Predictions of a model fitted to DFT for materials that may not exist

When C4H14MgN2O7 (P-1, triclinic) is calculated with ML-r2SCAN+rVV10, the conduction-band effective mass is 6.1 m_e. We ran ML-r2SCAN+rVV10 on Ca8Pt3Bi3 (R3, rhombohedral) and found that its formation energy per atom is -0.94 eV/atom. When InSe3 (P1, triclinic) is calculated with ML-HSE, the ε_∞ is 7.21. When glassy Ta71Si8B21 (at.%) is calculated with ML-r²SCAN (remark: a learned potential made the glass), the formation energy is -0.18 eV/atom. When N on O's site in BiCuW2O8 (P-1) is calculated with ML-r2SCAN with HSE06 band edges (remark: further charges may be stable), the ε(0/−1) − E_v is 0.56 eV. We ran ML-r²SCAN on BaPoTeO6 (Cmce, orthorhombic) and found that its m_h* is 2.32 m_e. When W36Ga35Se29 glass (at.%) is calculated with ML-r2SCAN+rVV10 (remark: a learned potential made the glass), the mass density is 9.61 g cm⁻³. We ran ML-r²SCAN on amorphous SiO2/HfO2 with a mixed-oxide dipole layer (75% Be, 25% Sm) (remark: a learned potential made the glass; this method failed a lab check; the HfO2 is largely crystalline) and found that its ΔV_T is -0.114 V. When the junction between β-AlScO3 and β-Ga2O3, (001) orientation, at the in-plane lattice constant of β-Al1.25In0.5Ga0.25O3 is calculated with an ML model of a dielectric-dependent hybrid+SOC (remark: this method failed a lab check), the conduction band offset of β-Ga2O3 with respect to β-AlScO3 is -1.71 eV. We ran ML-HSE on the Ti_C defect in SiC (F-43m, cubic) (remark: further charges may be stable) and found that its ε(0/−1) − E_v is 2.26 eV. When the junction between LaInO3 and K0.5Ag0.5NbO3, (001) orientation, at the in-plane lattice constant of Ba0.5Sr0.5ZrO3 is calculated with an ML model of a dielectric-dependent hybrid+SOC (remark: this method failed a lab check), the valence band offset of LaInO3 with respect to K0.5Ag0.5NbO3 is -0.38 eV. When NaBa4U3O12 (Im-3m, cubic) is calculated with ML-r2SCAN+U and HSE06, the ε_∞ is 3.94.